Surrogate-model predictions

{"compound": "hexagonal La2O3", "system": "single N atom replacing O adjacent to Cd substituting for La", "method": "ML-HSE06", "charge-conserving binding energy for Cd_La(-3) + N_O(-1) → Cd_La–N_O(-4) [eV]": -0.22}
{"compound": "zinc-blende GaAs", "system": "As at a site normally held by Ga as a nearest neighbour of a single Ag atom replacing Ga", "method": "ML-predicted HSE06", "reaction energy gain for Ag_Ga(-2) + As_Ga(0) → Ag_Ga–As_Ga(-2) [eV]": 0.18}
{"compound": "Hf0.5Zr0.5O2 in hafnia's polar orthorhombic form, with Hf and Zr in alternate (001) planes", "system": "Al_Hf-W_Zr complex", "method": "estimated HSE06", "binding energy for E_F pinned at the conduction band's bottom [eV]": -0.21}
{"compound": "wurtzite GaN", "system": "first-neighbour pair formed by Ca at a site normally held by Ga and the Y_Ga substitutional defect", "method": "ML-predicted HSE06", "binding energy associated with Ca_Ga(-1) + Y_Ga(0) → Ca_Ga–Y_Ga(-1) [eV]": -0.07}
{"compound": "B4 ZnO", "system": "Al on Zn's site next to interstitial Cu", "method": "ML-estimated HSE06", "binding energy (positive if they attract) (Al_Zn(+1) + Cu_i(+2) → Al_Zn–Cu_i(+3)) [eV]": -1.14}
{"compound": "β-Ga2O3", "system": "carbon replacing an oxygen atom paired with interstitial nickel", "method": "surrogate HSE06", "binding energy for C_O(+4) + Ni_i(+2) → C_O–Ni_i(+6) [eV]": -2.17}
{"compound": "rutile SnO2", "system": "single Mg atom replacing Sn with one Zn atom in place of a host Sn atom as its nearest neighbour", "method": "ML-predicted HSE06", "binding energy (positive if they attract) (Fermi level at the valence band's top) [eV]": 0.89}
{"compound": "zinc-blende ZnSe", "system": "Zr_Zn-N_i complex", "method": "ML-predicted HSE06", "charge-neutral pair binding energy [eV]": 1.92}
{"compound": "rutile TiO2", "system": "first-neighbour pair formed by substitutional N on the O site and one Na atom in place of a host Ti atom", "method": "ML-estimated HSE06", "energy lowering upon pairing, N_O(+5) + Na_Ti(-1) → N_O–Na_Ti(+4) [eV]": 1.51}
{"compound": "wurtzite AlN", "space_group": "P63mc", "system": "1NN complex of one La atom in place of a host Al atom with As on the Al sublattice", "method": "estimated HSE06", "binding energy for all-neutral constituents [eV]": 0.43}
{"compound": "InGaZnO4", "space_group": "P2/m", "system": "1NN complex of Zr substituting for Ga with substitutional Si on the Ga site, an ordered alloy", "method": "ML-estimated HSE06", "neutral complex dissociation energy [eV]": -0.13}
{"compound": "monoclinic HfO2", "system": "C replacing an O atom next to Fe in place of one Hf atom", "method": "ML-predicted HSE06", "binding energy of the complex formed via C_O(+6) + Fe_Hf(-1) → C_O–Fe_Hf(+5) [eV]": 2.2}
{"compound": "diamond", "system": "Ni on C's site next to Sb on C's site", "method": "ML-HSE06", "pair binding energy (Ni_C(0) + Sb_C(+1) → Ni_C–Sb_C(+1)) [eV]": 0.65}
{"compound": "2H-WSe2", "space_group": "P63/mmc", "system": "nearest-neighbour pair of one Mg atom in place of a host W atom and a single Nb atom replacing W", "method": "ML-predicted HSE06", "binding energy of the complex formed via Mg_W(-3) + Nb_W(-1) → Mg_W–Nb_W(-4) [eV]": -1.33}
{"compound": "silicon", "system": "Co_i-F_i complex", "method": "ML-predicted HSE06", "binding energy at E_F = the valence band's top [eV]": -0.14}
{"compound": "zinc-blende GaP", "system": "beryllium replacing a gallium atom paired with carbon replacing a phosphorus atom", "method": "surrogate HSE06", "binding energy (positive if they attract) (Be_Ga(-1) + C_P(-1) → Be_Ga–C_P(-2)) [eV]": -0.64}
{"compound": "α-SnO", "space_group": "P4/nmm", "system": "Zn_Sn-Zr_Sn pair", "method": "ML-predicted HSE06", "binding energy (positive if they attract) (Zn_Sn(-2) + Zr_Sn(0) → Zn_Sn–Zr_Sn(-2)) [eV]": 0.07}
{"compound": "theta-Al2O3", "space_group": "C2/m", "system": "C on O's site next to interstitial Cu", "method": "surrogate HSE06", "complex binding energy for total charge -1 [eV]": 2.49}
{"compound": "monoclinic ZrO2", "system": "nearest-neighbour pair of the Nb-on-Zr substitution and interstitial C", "method": "estimated HSE06", "defect-pair binding energy for Nb_Zr(-1) + C_i(-2) → Nb_Zr–C_i(-3) [eV]": 0.14}
{"compound": "bulk 2H-MoS2", "system": "B_Mo substitution paired with Se substituting for S", "method": "ML-predicted HSE06", "binding energy when E_F lies at the conduction band's bottom [eV]": 0.08}
{"compound": "zinc-blende InP", "system": "B-on-In substitution and B on the In sublattice side by side", "method": "ML-predicted HSE06", "binding energy (positive if they attract) (B_In(0) + B_In(0) → B_In–B_In(0)) [eV]": -0.24}
{"compound": "beta-Si3N4", "system": "first-neighbour pair formed by one C atom in an interstitial position and one O atom in an interstitial position", "method": "ML-HSE06", "binding energy of the +2 complex [eV]": 1.91}
{"compound": "Si2N2O", "space_group": "Cmc21", "system": "Ba substituting for Si paired with N in place of one O atom", "method": "ML-HSE06", "complex binding energy, Ba_Si(+1) + N_O(0) → Ba_Si–N_O(+1) [eV]": 2.04}
{"compound": "4H-SiC", "system": "Cl-on-Si substitution with a single As atom replacing Si as its nearest neighbour", "method": "ML-predicted HSE06", "reaction energy gain for As_Si(+1) + Cl_Si(+2) → As_Si–Cl_Si(+3) [eV]": -0.65}
{"compound": "fluorite CeO2", "system": "Be interstitial and substitutional C on the O site side by side", "method": "surrogate HSE06", "fixed-charge binding energy for C_O(+4) + Be_i(+2) → C_O–Be_i(+6) [eV]": -0.71}
{"compound": "bulk 2H-WS2", "system": "Ga on W's site next to In on W's site", "method": "ML-predicted HSE06", "binding energy at E_F = the valence band's top [eV]": 0.27}
{"compound": "diamond-cubic Ge", "system": "carbon on the germanium site next to yttrium at a germanium site", "method": "surrogate HSE06", "complex binding energy for total charge -1 [eV]": 0.94}
{"compound": "α-quartz SiO2", "system": "nearest-neighbour configuration of substitutional Hf on the Si site and the S_O substitutional defect", "method": "surrogate HSE06", "energy released by the reaction Hf_Si(0) + S_O(0) → Hf_Si–S_O(0) [eV]": 0.08}
{"compound": "hafnon, HfSiO4", "system": "substitutional Ag on the Hf site with Re on the Si sublattice as its nearest neighbour", "method": "surrogate HSE06", "charge-conserving binding energy for Ag_Hf(-3) + Re_Si(-1) → Ag_Hf–Re_Si(-4) [eV]": -0.47}
{"compound": "bulk hexagonal BN", "system": "Ge occupying one B site with the Hf_B substitutional defect as its nearest neighbour", "method": "estimated HSE06", "charge-conserving binding energy for Ge_B(-1) + Hf_B(-1) → Ge_B–Hf_B(-2) [eV]": 0.52}
{"compound": "C-type Sc2O3", "system": "interstitial Cu atom and Fe at a site normally held by Sc on neighbouring sites", "method": "ML-estimated HSE06", "neutral-state association energy [eV]": 2.85}
{"compound": "fluorite CaF2", "system": "Se in place of one F atom next to a Cr atom at an interstitial site", "method": "ML-estimated HSE06", "pair binding energy (Se_F(+1) + Cr_i(+2) → Se_F–Cr_i(+3)) [eV]": 0.15}